Estimates, from a fitted model

Columns: ML-estimated refractive index; ML-estimated band-gap energy [electronvolts]
K2H2TeS5: 2.2, 2.43
Ba₄TlN₂F₅: 1.9, 1.96
K₁.₉₈Na₀.₀₂SiF₆: 1.3, 9.63